Approximate values from a learned model for known or invented materials

formula  theory  remark  formation energy [eV/atom]
glassy Sr₀.₄Si₀.₄Al₀.₂Ox  ML-r2SCAN  a learned potential made the glass  -3.17